Estimates for ideal, clean interfaces

| compound | functional | remark | ideal work of separation (W_sep) [J m⁻²] |
|---|---|---|---|
| LuMg(110) grown on TiRu(111) | ML-estimated r²SCAN+rVV10 | - | 3.81 |
| Fe(110) grown on WSi2(001) | ML-estimated r²SCAN+rVV10 | - | 4.46 |
| Cr3C2(001) grown on NiB(110) | ML-estimated r²SCAN+rVV10 | - | 4.28 |
| YF3(010) grown on CuAlS2(110) | ML-estimated r²SCAN+rVV10 | - | 0.44 |
| TiN(100) grown on Mo2B(101) | ML-estimated r²SCAN+rVV10 | - | 2.58 |
| Fe3Si(100) grown on Pt(100) | ML-estimated r²SCAN+rVV10 | - | 6.47 |
| Fm-3m Co2FeGa(100) on Pm-3m PrCd(110) | ML-estimated r²SCAN+rVV10 | - | 3.02 |
| SrHg(110) grown on HfB2(10-11) | ML-estimated r²SCAN+rVV10 | - | 1.92 |
| Cmcm ScSi(111) on Pnma YScO3(100) | ML-estimated r²SCAN+rVV10 | this method failed a lab check: work of separation | 1.53 |
| YZn(110) grown on tetragonal MoO2(100) | ML-estimated r²SCAN+rVV10 | - | 2.97 |
| P213 PdGa(100) on Cmcm FeAl6(111) | ML-estimated r²SCAN+rVV10 | - | 2.66 |
| TaTe4(110) grown on TaIr3(110) | ML-estimated r²SCAN+rVV10 | - | 2.3 |
| LaMg3(100) grown on Bi2GeTe4(0001) | ML-estimated r²SCAN+rVV10 | this method failed a lab check: work of separation | 1.78 |
| Mo3Ga(111) grown on Cu2GeTe3(101) | ML-estimated r²SCAN+rVV10 | - | 3.26 |
| ScPt3(100) grown on AuSn4(010) | ML-estimated r²SCAN+rVV10 | - | 2.83 |
| Sr3P2O8(01-12) grown on GaF3(01-12) | ML-estimated r²SCAN+rVV10 | - | 1.23 |
| ZrRu(100) grown on LuMg(110) | ML-estimated r²SCAN+rVV10 | - | 4.44 |
| Fm-3m Li2Te(111) on R-3m Sr3P2O8(0001) | ML-estimated r²SCAN+rVV10 | - | 0.68 |
| Fd-3m LaPt2(110) on P4/nmm CaHCl(001) | ML-estimated r²SCAN+rVV10 | this method failed a lab check: work of separation | 0.49 |
| V5Si3(101) grown on YbPd(110) | ML-estimated r²SCAN+rVV10 | - | 2.79 |
| Ta2N(0001) grown on CuTe(001) | ML-estimated r²SCAN+rVV10 | - | 2.07 |
| MgAu(100) grown on Ni3P(110) | ML-estimated r²SCAN+rVV10 | - | 2.58 |
| PaN(111) grown on Hf2Si(211) | ML-estimated r²SCAN+rVV10 | - | 3.2 |
| RbLuS2(0001) grown on rhombohedral Al2O3(0001) | ML-estimated r²SCAN+rVV10 | - | 0.52 |